Task: estimate the ML-r²SCAN+U result for BaRaInWO6 (C2/c).
Answer: estimated SOC-corrected band gap 1.66 eV

Task: estimate the ML-r²SCAN result for Rb2LaLuTa4O14 (P4/mmm).
Answer: elastic stiffness C12 70 GPa

Task: estimate the ML-r²SCAN result for Mo2NiIr2 (C2/m).
Answer: slope of ln(magnetic moment) vs. ln(volume) 8.24

Task: estimate the ML-r²SCAN+rVV10 result for K(110) on top of YAlO3(001) (remark: this method failed a lab check).
Answer: work of adhesion (capped at twice the metal surface energy) 0.254 J/m2

Q: What does ML-r²SCAN give for Sr2Pt3InGe4 (P-4m2)?
A: The reflectivity at 650 nm is 53.8 %.

Task: estimate the ML-r²SCAN+rVV10 result for Ir(001) on MgCO3(10−14) (calcite structure) (remark: this method failed a lab check).
Answer: wetting angle θ 144 degrees

Task: estimate the ML-r²SCAN result for Sr6Zn2RuO10 (I-4).
Answer: volume 14.5 A^3/atom

Task: estimate the ML-r²SCAN+SOC result for NiICl (I4/mmm).
Answer: linear-in-k valence-band spin-splitting parameter 0.0000 eV Å

Q: What does ML-r²SCAN give for AuCr2InTe6 (P-31c)?
A: The maximum atomic magnetic moment μ_max is 3.22 μB.

Q: What does ML-r²SCAN give for intermetallic Zn2Cr2Ir3 (R-3m)?
A: The volume is 14.1 A^3/atom.

Q: What does ML-r²SCAN with HSE06 band edges give for nickel replacing magnesium in Mg4RuO5 (magnesium ruthenium oxide) (C2/m) (Δμ at the growth limit of lowest defect ΔHf) (remark: further charges may be stable)?
A: The formation energy (charge -1, Fermi level at VBM) is 2.72 eV.

Q: What does ML-r²SCAN give for intermetallic YGa3 (P6_3/mmc)?
A: The magnetic moment per atom is 0.000 μ_B/atom.

Q: What does ML-r²SCAN give for PrEuTiO4 (praseodymium europium titanium oxide) (P4/nmm) (remark: 4f moments left out)?
A: The magnetic moment per atom is 0.856 μ_B/atom.

Q: What does ML-r²SCAN give for Ba3SbF3 (Pm-3m)?
A: The vibrational Helmholtz free energy at 200 K is -7.8 meV per atom.

Task: estimate the ML-r²SCAN result for Pu2NiSnPd8 (C2/c).
Answer: dip reflectance 50.8 %

Q: What does ML-r²SCAN give for Ta5Nb4V (P4/mmm)?
A: The slope of ln(magnetic moment) vs. ln(volume) is 3.98.

Q: What does ML-GW (G0W0 from r²SCAN) give for CaSnF6 (calcium tin fluoride) (R-3)?
A: The estimated smallest direct band-gap energy Eg,dir is 9.38 eV.

Task: estimate the ML-r²SCAN result for intermetallic Zn3Ag6Sn4 (R-3m).
Answer: dip reflectance 70.2 %

Task: estimate the ML-r²SCAN result for intermetallic Mg8Cu2Ag (C2/m).
Answer: ρλ figure of merit along the worst transport axis 14.2 ×10⁻¹⁶ Ω m²

Q: What does ML-r²SCAN give for Y4IrSiS2 (P2/m)?
A: The dip reflectance is 31.3 %.

Task: estimate the ML-r²SCAN result for intermetallic YZnFeCu (F-43m).
Answer: imaginary part of the dielectric constant due to interband transitions at 5 eV 7.15

Q: What does ML-r²SCAN+U and HSE06 give for HoCrAuO6 (holmium chromium gold oxide) (P-31c)?
A: The band center of the strongest IR absorption is 520 cm⁻¹.

Q: What does ML-r²SCAN give for intermetallic Sr2Ir2Ag (C2/c)?
A: The elastic stiffness C66 is 29.6 GPa.

Q: What does ML-r²SCAN give for intermetallic TiV4Mo5 (P4/mmm)?
A: The absorptance averaged over the solar spectrum in the opaque limit is 32.7 %.